# Approximate values from a learned model for possibly hypothetical materials (not simulated directly)

Q: What does ML-HSE06 + SOC give for InP0.0625Sb0.9375/CdTe on ZnTe(001) (remark: this method failed a lab check)?
A: The hole barrier from the first layer into the second is 0.7 eV.

Q: What does ML-HSE06 + SOC give for the In<sub>0.125</sub>Ga<sub>0.875</sub>N/In<sub>0.25</sub>Ga<sub>0.75</sub>N heterojunction, strained to GaN (0001) (remark: this method failed a lab check)?
A: The hole barrier from the first layer into the second is -0.1 eV.

Task: estimate the ML-HSE06 + SOC result for the Si<sub>0.5</sub>Ge<sub>0.375</sub>Sn<sub>0.125</sub>/Si<sub>0.5625</sub>Ge<sub>0.4375</sub> heterojunction, strained to Si<sub>0.25</sub>Ge<sub>0.75</sub> (001) (remark: this method failed a lab check).
Answer: hole barrier from the first layer into the second 0.2 eV

Q: What does ML-HSE06 + SOC give for Si0.4375Ge0.5625/Ge0.96875Sn0.03125 on Ge(110) (remark: this method failed a lab check)?
A: The hole barrier from the first layer into the second is -0.3 eV.

Task: estimate the ML-HSE06 + SOC result for In0.1875Ga0.8125As/In0.25Al0.75As on Si(001) (remark: this method failed a lab check).
Answer: hole barrier from the first layer into the second 0.4 eV

Q: What does ML-HSE06 + SOC give for the In<sub>0.3125</sub>Al<sub>0.6875</sub>As/In<sub>0.125</sub>Al<sub>0.875</sub>As heterojunction, strained to GaAs (001) (remark: this method failed a lab check)?
A: The hole barrier from the first layer into the second is 0.2 eV.

Q: What does ML-HSE06 + SOC give for In0.4375Ga0.5625As/In0.1875Al0.25Ga0.5625As on In0.8125Al0.1875P(001) (remark: this method failed a lab check)?
A: The hole barrier from the first layer into the second is 0.1 eV.

Q: What does ML-HSE06 + SOC give for the MgS<sub>0.375</sub>Se<sub>0.625</sub>/InAs heterojunction, strained to In<sub>0.5625</sub>Al<sub>0.4375</sub>As (001) (remark: this method failed a lab check)?
A: The hole barrier from the first layer into the second is -2.0 eV.